ML estimates for possibly hypothetical materials (not simulated directly):

At the ML-r2SCAN with HSE06 band edges level, the Ta$_5$Si$_3$–β-Ga$_2$O$_3$(001) interface (remark: this method failed a lab check) shows a Schottky barrier height for electrons of 0.28 eV.
At the ML-r2SCAN+rVV10 level, a-Al$_6$C$_{94}$ (ρ = 2.062 g/cm³) (remark: a learned potential made the glass) shows an E$_{form}$ of 0.55 eV per atom.
According to ML-DFT-r2SCAN, Cd and Zn on each other's sites in CdZn7S8 (F-43m) (charge: 0) has an energy cost of swapping two nearby atoms of -0.12 eV.
According to ML-r2SCAN+rVV10, bilayer ReTeS (remark: this method failed a lab check) has an ideal work of separation of 0.334 J m-2.
At the ML-DFT-r2SCAN level, TbOCl (Fmm2) shows an optical dielectric constant of 3.73.
At the ML model of a dielectric-dependent hybrid with spin–orbit coupling level, the SrZrO$_3$/LaGa$_x$Y$_{1-x}$O$_3$ (x = 0.5) heterojunction, coherently strained to (001)-oriented SrTiO$_3$ (remark: this method failed a lab check) shows a barrier height for electrons going from SrZrO$_3$ to LaGa$_{0.5}$Y$_{0.5}$O$_3$ of 1.36 eV.
According to ML-r2SCAN+rVV10, a film of La(111) on La$_2$SiO$_5$(100) (X1 oxyorthosilicate structure) (remark: this method failed a lab check) has a work of separation W$_{sep}$ of 1.31 J m-2.
According to ML-r2SCAN with HSE06 band edges, TiSi on diamond(110) (remark: this method failed a lab check) has a Schottky barrier height for electrons of 4.28 eV.
At the ML-r2SCAN with hybrid band edges level, amorphous Al0.7Ga0.3O1.5 on GaP (remark: a learned potential made the glass; this method failed a lab check) shows a barrier height for electrons going from GaP to Al$_{0.7}$Ga$_{0.3}$O$_{1.5}$ of 0.82 eV.
At the ML-r2SCAN+U level, LaCrSeO$_6$ (#163) (at a temperature of 300 K) shows an isotopically pure κ$_{ph}$ of 7.5 W m-1 K-1.
According to ML-DFT-r2SCAN, a Lu$_3$Ga/Al$_2$O$_3$ gate stack (remark: a learned potential made the glass) has a rigid work of separation of 3.81 J m-2.
At the ML-RPBE level, the (411) surface plane of MnGa$_4$ (#229) shows a ΔE_H (RPBE) of -0.27 eV.
At the ML-DFT-r2SCAN level, Pd$_2$Pt$_4$Cu (#12) shows an estimated energy gap of 0.00 eV.
At the ML-DD-RSH-CAM level, Te vacancy in Ba4Ge2TeO5 (I41/amd) (remark: further charges may be stable) shows a trap level E$_t$ − E$_v$ (+1/0) of 1.62 eV.
According to ML-DFT-r2SCAN, Rb$_8$Zn$_6$AgP$_7$ (#123) (remark: without LO-TO splitting) has a highest-frequency Γ mode without LO–TO splitting of 391 cm⁻¹.
At the ML-DFT-r2SCAN level, Pd and Al on each other's sites in SrPd2Al8 (C2/m) (charge: 0) shows an energy cost of swapping two nearby atoms of 0.87 eV.